# Values estimated by a neural network for known or invented materials (not first-principles results)

ML-hybrid DFT (HSE06) gives Ca1 Eu2 O12 Ru3 Sr3 (Pmmm, #47) a predicted VBM–CBM gap of 0.0 eV. ML-DD-r2SCANH with spin-orbit coupling gives Ba1 K4 Li2 Mo6 O32 V4 (P21, #4) a predicted VBM–CBM gap of 6.3 eV. ML-hybrid DFT (HSE06) gives As1 Ba1 Se3 (Pna21, #33) a predicted VBM–CBM gap of 1.2 eV. ML-hybrid DFT (HSE06) gives Cl2 Li5 S4 Sb1 (Amm2, #38) a predicted VBM–CBM gap of 3.3 eV. ML-HSEsol gives Be16 Hg1 Mg15 Te32 (I-4m2, #119) a predicted VBM–CBM gap of 2.6 eV. ML-DD-r2SCANH with spin-orbit coupling predicts that Ca2HfSiO6 (R3) has a predicted VBM–CBM gap of 7.9 eV. ML-hybrid DFT (HSE06) gives Cr4 O13 Rb2 (P21/c, #14) a predicted VBM–CBM gap of 3.5 eV. ML-GW (G0W0 from r2SCAN) predicts that O2 Sr1 (Pnma, #62) has a predicted VBM–CBM gap of 5.9 eV. an ML model of an optimally tuned hybrid with spin-orbit coupling predicts that Au1 Ca2 O3 (C2/m, #12) has a predicted VBM–CBM gap of 2.4 eV. ML-hybrid DFT (HSE06) predicts that Zr2In2N (P-3m1) has a predicted VBM–CBM gap of 0.0 eV. ML-hybrid DFT (HSE06) predicts that SrMg3Si2 (C2/m) has a predicted VBM–CBM gap of 0.0 eV. ML-hybrid DFT (HSE06) gives Li15SrAl16O32 (P3m1) a predicted VBM–CBM gap of 0.0 eV.